ML-r2SCAN meta-GGA gives Ca2In3Ga (space group Pmm2) an interband ε2 (1.5 eV) of 26.7. ML-r2SCAN meta-GGA predicts that michenerite (PdBiTe) has an interband ε2 (1.5 eV) of 26.5. ML-r2SCAN meta-GGA gives Ca4Pd12Au (space group Im-3m) an interband ε2 (1.5 eV) of 19.2. ML-r2SCAN meta-GGA gives rhombohedral CoPd6Ga (space group R3m, no. 160) an interband ε2 (1.5 eV) of 30.8. ML-r2SCAN meta-GGA predicts that tetragonal Zn4Co8Ir5Pt15 (space group I422, no. 97) has an interband ε2 (1.5 eV) of 41.5. ML-r2SCAN meta-GGA predicts that monoclinic Ta3HfW (space group C2/m, no. 12) has an interband ε2 (1.5 eV) of 19.6. ML-r2SCAN meta-GGA predicts that tetragonal LiHgPb2 (space group P4/mmm, no. 123) has an interband ε2 (1.5 eV) of 26.6. ML-r2SCAN meta-GGA predicts that monoclinic Sr2Pd6GaSi (space group C2/m, no. 12) has an interband ε2 (1.5 eV) of 16.0. ML-r2SCAN meta-GGA gives monoclinic Hf3Pd7 (space group C2/m, no. 12) an interband ε2 (1.5 eV) of 20.7. ML-r2SCAN meta-GGA gives rhombohedral Ti6CSb (space group R-3m, no. 166) an interband ε2 (1.5 eV) of 26.6. ML-r2SCAN meta-GGA predicts that hexagonal W3Ni3SiP2 (space group P-62m, no. 189) has an interband ε2 (1.5 eV) of 26.0. ML-r2SCAN meta-GGA gives tetragonal ordered Hf0.5Zr2.5AlGa2Rh5 (space group P-4, no. 81) an interband ε2 (1.5 eV) of 20.5. ML-r2SCAN meta-GGA gives Gd8CuRu2 (space group C2/m) an interband ε2 (1.5 eV) of 23.2. ML-r2SCAN meta-GGA gives tetragonal Nb6Al5Zn2Au9 (space group P4/mmm, no. 123) an interband ε2 (1.5 eV) of 23.8. ML-r2SCAN meta-GGA gives tetragonal Hf2MoTi (space group P4/mmm, no. 123) an interband ε2 (1.5 eV) of 20.2. ML-r2SCAN meta-GGA predicts that Sc4SiPSe2 (space group P2/m) has an interband ε2 (1.5 eV) of 11.7. ML-r2SCAN meta-GGA gives La2InS3 (space group P-3m1) an interband ε2 (1.5 eV) of 3.82. ML-r2SCAN meta-GGA gives Y4MgZr9Mn (space group C2/m) an interband ε2 (1.5 eV) of 29.0. ML-r²SCAN+rVV10 predicts that Y4HfAs5 (space group I4) has an interband ε2 (1.5 eV) of 6.16. ML-r2SCAN meta-GGA gives tetragonal Ti2MoC2 (space group P4/mbm, no. 127) an interband ε2 (1.5 eV) of 25.4. ML-r2SCAN meta-GGA gives monoclinic NbAs2 (space group C2/m, no. 12) an interband ε2 (1.5 eV) of 15.8. ML-r2SCAN meta-GGA gives orthorhombic TaV2SbMo2Pd8 (space group Cmmm, no. 65) an interband ε2 (1.5 eV) of 36.0. ML-r2SCAN meta-GGA gives Ba10Ca7Al3Zn14Ga16 (space group R3m) an interband ε2 (1.5 eV) of 24.7. ML-r2SCAN meta-GGA predicts that trigonal Ag3Zn7Ir (space group P3m1, no. 156) has an interband ε2 (1.5 eV) of 27.1. ML-r2SCAN meta-GGA gives hexagonal LaReH9 (space group P63/mmc, no. 194) an interband ε2 (1.5 eV) of 3.18. ML-r2SCAN meta-GGA predicts that Sc3Ga12Al (space group P4/mmm) has an interband ε2 (1.5 eV) of 52.6. ML-r2SCAN meta-GGA predicts that tetragonal Y6Si2Ge2AsSe6 (space group P4mm, no. 99) has an interband ε2 (1.5 eV) of 6.9. ML-r2SCAN meta-GGA predicts that tetragonal Ta12SiAs3 (space group I4/m, no. 87) has an interband ε2 (1.5 eV) of 31.6. ML-r2SCAN meta-GGA gives orthorhombic YSc2Ni4Si4 (space group Amm2, no. 38) an interband ε2 (1.5 eV) of 22.2. ML-r2SCAN meta-GGA predicts that tetragonal CaNiAl6 (space group P4/mmm, no. 123) has an interband ε2 (1.5 eV) of 16.4. ML-r2SCAN meta-GGA predicts that tetragonal Zr5GaRu4 (space group P4/mmm, no. 123) has an interband ε2 (1.5 eV) of 31.0. ML-r2SCAN meta-GGA predicts that NiIr (space group R-3m) has an interband ε2 (1.5 eV) of 38.3.